ML-r2SCAN meta-GGA predicts that Y₂O(TeO₃)₂ (P4₂/ncm) has an ε(0) of 17.7.

ML-r2SCANh gives CaLa₂GeO₆ (R3̄) an ε(0) of 28.4.

ML-r2SCANh gives ordered Sn₀.₅Ge₀.₅S₂ (I4̄) an ε(0) of 8.1.

ML-r2SCAN and r2SCAN+rVV10 predicts that Mo₃Te₂S₄ (P6̄m2) has an ε(0) of 13.5.

ML-r2SCAN meta-GGA gives Ba₃Na₂Ge₂S₂O₁₄ (P2₁) an ε(0) of 8.8.

ML-PBEsol+U predicts that Sr₂Ca(BO₃)₂ (Cmc2₁) has an ε(0) of 9.7.

ML-r2SCAN+D4 gives Mg₂O(OH)₂ (P3̄m1) an ε(0) of 7.6.

ML-r2SCAN+U+rVV10 and HSE06 predicts that Mn(NH)₂ (P3̄m1) has an ε(0) of 9.5.